Surrogate-model predictions for real and hypothetical materials (not simulated directly).

[ML-r²SCAN+rVV10] Fm-3m YH2(110)/I4_1md NbAs(001) stack (remark: this method failed a lab check): work of separation W_sep = 2.48 J/m²